Estimates from a network trained on simulations for materials that may not exist (not calculations)

compound, space group, case, functional, remark, result
amorphous Mg₂₇.₄Ti₁₆.₁O₅₀.₃N₆.₂, -, -, ML-DFT-r2SCAN, a learned potential made the glass, formation energy per atom (ΔE_f) -2.70 eV/atom
Al₁₀B₅AsSe₁₆, P4₁2₁2, -, ML-DFT-r2SCAN, -, "Tr(κ_L)/3 of the isotopically pure material at 300 K (BTE, r2SCAN functional) 5.0 W/m·K"
"amorphous germanium-antimony-sulfur (8 at.% Ge, 40 at.% Sb and 52 at.% S)", -, -, ML-r²SCAN with HSE06's shift, a learned potential made the glass; this method failed a lab check, predicted E_g (Tauc) 1.21 eV
Ba, P6₃/mmc, Mg in dilute solid solution, ML-DFT-r2SCAN, -, ΔH_sol (elemental solute reference) 0.28 eV
CsK₂CuO₂ (107), I4/mmm, from the bulk band edges, ML-DFT-HSE06, -, ionization potential (IP) 2.62 eV
Sc₃TaO₇, Cmcm, -, ML-DFT-HSE06, -, predicted band gap 4.84 eV
monolayer MoS₂ in contact with Sb (0001), -, -, ML-r²SCAN+rVV10, -, unrelaxed W_sep 0.26 J/m^2
LaScO₃–KTaO₃ heterointerface (substrate: SrSnO₃(001)), -, -, an ML model of a dielectric-dependent hybrid + SOC, this method failed a lab check, conduction band offset of the second layer with respect to the first layer -2.48 eV
Cu₂HgSiSe₄ (010) [Pmn2₁] on Rb₂SnCl₆ (111) [Fm3̄m], -, -, ML-r²SCAN+rVV10 with HSE06 band edges, -, valence band offset of the film with respect to the substrate 2.59 eV
GaNbWS5, P-1, "neutral Ga vacancy, Ga-rich", ML-DFT-r2SCAN, -, formation energy 1.03 eV
SrFe₂Ge (001), Pmmn, -, ML-DFT-r2SCAN, -, surface energy per unit area 0.53 J/m^2
Sr₁₀Be₇HgSb₄Te₁₂, R3m, at T = 300 K, ML-r²SCAN+rVV10, -, k_L (no isotope scattering) 1.98 W/m·K
"Pmc21 ScAlN2(010) [wurtzite (10-10)] on C2/c GdNbO4(010), fit 2", -, -, ML-r²SCAN+rVV10, this method failed a lab check, work of separation (WoS) 1.48 J/m^2
Rb₃Ge₂Cl₇, P2₁/c, -, ML-DFT-HSE06, -, predicted band gap 4.22 eV
TaSi₂ (101̄0) [P6₄22] on Hf₂N₂S (0001) [P3̄m1], -, -, ML-r²SCAN+rVV10 with HSE06 band edges, this method failed a lab check, Schottky barrier Φ_n 0.06 eV
BaMn₁₂Zn₂O₁₅, C2/c, -, ML-r²SCAN+U, -, effective mass of holes 4.3 m_0
Y3Mg7Pt4, C2/m, (001) surface, ML-DFT-r2SCAN, -, work function 3.34 eV
Ta3Nb9O20, C2/m, (102) surface, ML-DFT-r2SCAN, -, surface energy per unit area 1.17 J/m^2
amorphous As63Sc34Ti3 oxide, -, -, an ML model of a learned potential, -, mass density ρ_m 3.69 g/cc
TaS₂ (0001) [P6₃/mmc] on HfO₂ (111) [Fm3̄m], -, -, ML-r²SCAN+rVV10 with HSE06 band edges, this method failed a lab check, Schottky barrier Φ_n 3.89 eV
Tl₆Cu₄Cl₇F₇, Fdd2, -, ML-r²SCAN+rVV10, -, effective mass of electrons 10.6 m_0
Mg2V4CoNi2Pt, Cmcm, -, ML-DFT-r2SCAN, -, predicted band gap 0.00 eV
NiAl (110) [Pm3̄m] on Dy₂O₃ (110) [Ia3̄], -, -, ML-r²SCAN+rVV10 with HSE06 band edges, this method failed a lab check; 4f levels left out, Schottky barrier Φ_n 1.72 eV
LaZnNb, C2/m, -, ML-DFT-r2SCAN, -, formation energy per atom -0.10 eV/atom
β-Ga₁.₅Al₀.₅O₃–β-Ga₀.₇₅Al₁.₂₅O₃ heterointerface (substrate: β-AlIn₀.₂₅Ga₀.₇₅O₃(2̄01)), -, -, an ML model of a dielectric-dependent hybrid + SOC, this method failed a lab check, valence band offset of the first layer with respect to the second layer 0.25 eV
ordered W₀.₅Mo₁.₅N₃, P6̄2m, "neutral V_N, N-rich", ML-DFT-r2SCAN, -, formation energy 1.98 eV
Fe3Ru4O12, P1, -, ML-r²SCAN+U+rVV10, -, predicted band gap 0.13 eV
amorphous Ge₃₀.₂Sc₃.₇O₆₆, -, -, ML-DFT-r2SCAN, a learned potential made the glass, formation energy per atom (ΔE_f) -2.22 eV/atom
Ba₂In₄Co₂Ni₅ (111), P2₁/m, -, ML-DFT-r2SCAN, -, work function 3.20 eV
LiCdAl₃As₄, P4̄3m, -, ML-DFT-HSE06, -, predicted band gap 2.02 eV
amorphous Y2O3 on GaP, -, -, ML-r²SCAN with hybrid band edges, a learned potential made the glass; this method failed a lab check, conduction band offset (insulator relative to the semiconductor) 1.04 eV
Zr₃Ru₇ (112̄), C2/m, -, ML-r²SCAN+rVV10, -, work function 4.43 eV